compound; space group; theory; result
CdCl5Rb3; I4/mcm; ML-r2SCAN and r2SCAN+rVV10; birefringence 0.007
Ba5Nb4O15; P-3m1; ML-r2SCAN meta-GGA; Fröhlich α (holes) 6.1